Rough figures, taken from calculations and perturbed at random

{"compound": "bixbyite indium oxide", "system": "complex of a silicon atom occupying an indium lattice site and an oxygen self-interstitial", "method": "approximate hybrid DFT (HSE06)", "(+2/+1) thermodynamic transition level above the valence band edge [eV]": 0.63}
{"compound": "wurtzite zinc oxide", "system": "complex of a fluorine atom occupying an oxygen lattice site and a nitrogen atom occupying an oxygen lattice site", "method": "approximate hybrid DFT (HSE06)", "remark": "F_O–N_O(+5) has rearranged away from the named sites; F_O–N_O(+5) may not be converged", "(+5/+1) thermodynamic transition level above the valence band edge [eV]": -0.22}
{"compound": "IGZO (InGaZnO₄)", "space_group": "P2/m, monoclinic", "system": "complex of a fluorine atom occupying an oxygen lattice site and a lithium atom occupying a zinc lattice site, chemically ordered alloy", "method": "approximate hybrid DFT (HSE06)", "(+1/0) thermodynamic transition level above the valence band edge [eV]": -0.05}
{"compound": "zircon-type hafnium silicate", "system": "complex of a lanthanum atom occupying a hafnium lattice site and a titanium atom occupying a hafnium lattice site", "method": "approximate hybrid DFT (HSE06)", "(-1/-2) thermodynamic transition level above the valence band edge [eV]": 3.81}
{"compound": "HfO2", "space_group": "Pca21", "system": "Ti on Hf's site next to Y on Hf's site", "method": "approximate hybrid DFT (HSE06)", "(0/-1) thermodynamic transition level above the valence band edge [eV]": 0.41}
{"compound": "monoclinic gallium oxide", "system": "complex of an aluminum atom occupying a gallium lattice site and a titanium atom occupying a gallium lattice site", "method": "approximate hybrid DFT (HSE06)", "(+1/0) thermodynamic transition level above the valence band edge [eV]": 2.87}
{"compound": "4H-silicon carbide", "system": "carbon divacancy", "method": "approximate hybrid DFT (HSE06)", "(+2/+1) thermodynamic transition level above the valence band edge [eV]": 1.43}
{"compound": "cubic BAs", "space_group": "F-43m", "system": "vacancy of As next to a vacancy of B", "method": "approximate hybrid DFT (HSE06)", "remark": "v_As–v_B(-1) can rearrange into a lower defect; v_As–v_B can rearrange into a lower defect", "(0/-1) thermodynamic transition level above the valence band edge [eV]": 0.19}
{"compound": "β-Si3N4", "space_group": "P63/m", "system": "C on Si's site next to Ge on Si's site", "method": "approximate hybrid DFT (HSE06)", "(-1/-2) thermodynamic transition level above the valence band edge [eV]": 4.24}
{"compound": "alpha-quartz silica", "space_group": "P3₂21, trigonal", "system": "complex of a carbon atom occupying an oxygen lattice site and a tin atom occupying a silicon lattice site", "method": "approximate hybrid DFT (HSE06)", "remark": "C_O–Sn_Si(-2) has rearranged away from the named sites", "(-1/-2) thermodynamic transition level above the valence band edge [eV]": 6.22}
{"compound": "ordered Hf₀.₅Zr₀.₅O₂", "space_group": "Pc, monoclinic", "system": "complex of a tantalum atom occupying a hafnium lattice site and the zirconium vacancy, chemically ordered alloy", "method": "approximate hybrid DFT (HSE06)", "remark": "Ta_Hf–v_Zr can rearrange into a lower defect", "(-1/-3) thermodynamic transition level above the valence band edge [eV]": 2.17}
{"compound": "2H-WS2", "space_group": "P63/mmc", "system": "vacancy of S next to a vacancy of W", "method": "approximate hybrid DFT (HSE06)", "remark": "a lower state of v_S–v_W(-1) may be missing", "(-1/-2) thermodynamic transition level above the valence band edge [eV]": 1.22}